Q: What does ML-DFT-r2SCAN give for Y2PtGe2 (C2/m, no. 12)?
A: The absorptive part of the interband relative permittivity at 2 eV is 15.

Task: estimate the ML-r2SCAN+SOC result for Mg2Al2GeSe7 (P-1, no. 2).
Answer: valence-band spin-splitting energy 0.0 meV